Predictions of a model fitted to DFT for materials that may not exist (not simulated directly):

Calculations on a dilute Ag solute in hexagonal molybdenum (#194) with ML-r²SCAN yield a solution energy E_sol (elemental solute reference) of 1.77 eV. With ML-HSE, we obtain for Ba3OsN3 (P32) a predicted energy band gap of 0.18 eV. With ML-r²SCAN, we obtain for the (111) surface of ZrTaNbSi2 (P4/mbm) a surface energy γ of 2.44 J m⁻². Calculations on V and Al on each other's sites in V2AlO6 (P42/mnm) (charge: 0) with ML-r2SCAN+U yield an antisite pair formation energy (nearby sites) of 0.28 eV.